Estimated by a model fitted to DFT

[surrogate r2SCAN+rVV10] GdScO₃(100)/AgScO₂(0001) stack: work of separation = 1 J m⁻²